Machine-learning estimates, not calculations

compound, theory, remark, result
Pm-3m ScPt(110) on P6/mmm MgB2(10-10), ML-predicted r²SCAN+rVV10, -, work of separation (WoS) 3.51 J/m²
Fm-3m NaCl(100) on I4/mmm Sr2TiO4(001), ML-predicted r²SCAN+rVV10, -, work of separation (WoS) 0.9 J/m²
Bi(0001) coating on RhSi(110), ML-predicted r²SCAN+rVV10, "this method has passed no lab check, and failed one on pairs that react", interfacial cleavage energy 0.91 J/m²
I-42m Zr₃GeO₈(001)/I-42m Ag₂BaGeS₄(001) interface, ML-predicted r²SCAN+rVV10, -, work of separation (WoS) 0.56 J/m²
Pnma CaZrO₃(010)/I-4 Cu₂ZnSnSe₄(100) interface, ML-predicted r²SCAN+rVV10, -, work of separation (WoS) 0.56 J/m²
I4/mcm W2B(001) on Pm-3m LaAlO3(100), ML-predicted r²SCAN+rVV10, this method failed a lab check: work of separation, work of separation (WoS) 2.83 J/m²
Pnma FeB(001)/Fm-3m TiN(100) interface, ML-predicted r²SCAN+rVV10, -, work of separation (WoS) 2.48 J/m²
Im-3m Ta(111) on Pm-3m ThRh3(100), ML-predicted r²SCAN+rVV10, -, work of separation (WoS) 5.98 J/m²
P4/mmm MnIr(110)/Cmcm La₃TaO₇(001) interface, ML-predicted r²SCAN+rVV10, this method failed a lab check: work of separation, work of separation (WoS) 1.82 J/m²
Fm-3m Co(110)/Fm-3m YP(100) interface, ML-predicted r²SCAN+rVV10, -, work of separation (WoS) 2.15 J/m²
Pmc2₁ ScAlN₂(010) [wurtzite (10-10)]/P4₁2₁2 SiO₂(101) interface, ML-predicted r²SCAN+rVV10, -, work of separation (WoS) 2.94 J/m²
Pm-3m CoAl(110)/Im-3m Li(111) interface, ML-predicted r²SCAN+rVV10, -, work of separation (WoS) 2.06 J/m²
P6₃/mmc Sr(0001)/P6₃/mmc V₂AlC(0001) interface, ML-predicted r²SCAN+rVV10, -, work of separation (WoS) 1.99 J/m²
P4₂/mnm RuO₂(100)/R-3m LiCoO₂(0001) interface, ML-predicted r²SCAN+rVV10, this method failed a lab check: work of separation, work of separation (WoS) 1.14 J/m²
Fm-3m Al(100) on Fm-3m Rb2Te(110), ML-predicted r²SCAN+rVV10, this method failed a lab check: work of separation, work of separation (WoS) 0.42 J/m²
I4/mcm Zr₂Si(101)/Im-3m V(100) interface, ML-predicted r²SCAN+rVV10, -, work of separation (WoS) 3.64 J/m²
Fm-3m Pd(110)/P4₂/mnm GeO₂(110) interface, ML-predicted r²SCAN+rVV10, this method failed a lab check: work of separation, work of separation (WoS) 1.38 J/m²
Pm-3m MgPd(111)/P6₂22 NbGe₂(0001) interface, ML-predicted r²SCAN+rVV10, -, work of separation (WoS) 2.93 J/m²
Pm-3m NbIr₃(111)/R-3m Ba₃As₂O₈(0001) interface, ML-predicted r²SCAN+rVV10, this method failed a lab check: work of separation, work of separation (WoS) 0.96 J/m²
Ru(0001) coating on SrMoO₄(112), ML-predicted r²SCAN+rVV10, this method failed a lab check: a work of adhesion's change between two substrates, interfacial cleavage energy 1.02 J/m²
P6₃/mmc AuSn(10-10)/Fm-3m ZrN(100) interface, ML-predicted r²SCAN+rVV10, -, work of separation (WoS) 1.31 J/m²
I4/mcm V₅Si₃(110)/P4/mmm MnIr(101) interface, ML-predicted r²SCAN+rVV10, -, work of separation (WoS) 4.44 J/m²
C2/m Pt3Si(10-1) on F-43m CuBr(110), ML-predicted r²SCAN+rVV10, this method failed a lab check: work of separation, work of separation (WoS) 1.06 J/m²
Pm-3m HfIr₃(100)/F-43m GaAs(110) interface, ML-predicted r²SCAN+rVV10, this method failed a lab check: work of separation, work of separation (WoS) 3.38 J/m²
Pm-3m TiIr₃(110)/P6/mmm VB₂(10-11) interface, ML-predicted r²SCAN+rVV10, -, work of separation (WoS) 4.42 J/m²
R-3m CuInO₂(01-12)/I4₁/amd ZrSiO₄(100) interface, ML-predicted r²SCAN+rVV10, -, work of separation (WoS) 1.4 J/m²
Pm-3n Nb₃Ge(111)/Pm-3m LiTl(111) interface, ML-predicted r²SCAN+rVV10, -, work of separation (WoS) 2.1 J/m²
F-43m AgI(110)/Pm-3m LaAlO₃(110) interface, ML-predicted r²SCAN+rVV10, -, work of separation (WoS) 0.48 J/m²
Cmcm ScSi(010)/Pnma BiCuS₂(100) interface, ML-predicted r²SCAN+rVV10, this method failed a lab check: work of separation, work of separation (WoS) 2.03 J/m²
Pbcn W₂C(101)/P6₃/mmc PdTe(0001) interface, ML-predicted r²SCAN+rVV10, -, work of separation (WoS) 3.54 J/m²
Im-3m Ta(110) on Pm-3m SrTiO3(100), ML-predicted r²SCAN+rVV10, this method failed a lab check: work of separation, work of separation (WoS) 2.93 J/m²
P2₁/m Ta₂Se₃(10-1)/P4/mmm TiAlN₂(001) [rock salt (100)] interface, ML-predicted r²SCAN+rVV10, -, work of separation (WoS) 1.29 J/m²